Approximate values: calculated results with some random noise added.

[approximate HSE] The E(solute in Ge) − E(solute in Si0.25Ge0.75) for interstitial Li at the Ge/Si0.25Ge0.75(001) interface (2D concentration of 1.59×10¹⁴ atoms per cm²) (remark: the alloy is an ordered stand-in) is about 0.17 eV.
In this work, the energy to transfer the dopant from the Si0.5Ge0.5 interior to the interface for Si0.5Ge0.5 on (110) Si with Bi substitution for either Ge or Si at the interface (2D concentration of 1.19×10¹⁴ atoms per cm²) (remark: the alloy is an ordered stand-in) at the approximate r²SCAN level is 0.0 eV.
The approximate HSE06 with spin–orbit coupling prediction for the electron barrier height shift of Ga for Si in plane 5 (site 3, with 4 Si as neighbours) at a contact of amorphous Ti0.50Si0.50 on Si, sample 8 is about 1.3 eV.
The approximate r²SCAN functional places the (-/2-) level relative to the valence band maximum for the complex formed by a Si-on-Hf substitution and an Al-on-Zr substitution in HZO (Pc, ordered arrangement of the alloy atoms) (remark: some electrons of Al_Zr–Si_Hf(-2) may be the host's own) at 4.58 eV.
In this work, the binding energy of the complex for neutral pair from neutral constituents (energy released on pairing) for the complex formed by an In-on-Ga substitution and a Be-on-Ga substitution in wurtzite gallium nitride at the approximate HSE level is about 0.01 eV.
When the complex formed by a N-on-O substitution and a La-on-Zr substitution in HZO (Pc, ordered arrangement of the alloy atoms) is treated with approximate HSE, the binding energy of the complex for (La_Zr–N_O)^2+ formed from La_Zr^- + N_O^3+ (energy released on pairing) is 1.2 eV.
Method: approximate PBE0; property: (2+/0) level relative to the valence band maximum; structure: the complex formed by a F-on-O substitution and a F-on-O substitution in B1 magnesium oxide; value: about 6.2 eV.
For reference, the approximate HSE (2-/4-) level's depth below the conduction band minimum for Ge on Al's site next to Hf on Al's site in α-Al2O3 (R-3c) (remark: some electrons of Ge_Al–Hf_Al(-4) may be the host's own; Ge_Al–Hf_Al(-4) may not be converged; the host may rearrange around Ge_Al–Hf_Al(-4)) is 0.32 eV.
The approximate HSE prediction for the binding energy of the complex for neutral pair from neutral constituents (energy released on pairing) of the complex formed by the H interstitial and a F-on-O substitution in baddeleyite (zirconia) is 2.03 eV.
For a system consisting of N on O's site in alpha-Al2O3 (R-3c), the approximate r²SCAN (+/0) level relative to the valence band maximum is about 0.24 eV.
The approximate r²SCAN result for the energy to transfer the dopant from the InAs interior to the interface of Cl as an interstitial at the interface of InAs on GaSb(001) (1.33×10¹⁴ per cm²) is about -0.22 eV.
In the case of Mg substituting for Al or Ga at the AlAs/GaAs(001) interface (2D concentration of 0.78×10¹⁴ atoms per cm²), the energy to transfer the dopant from the GaAs interior to the interface from approximate r²SCAN is 0.06 eV.
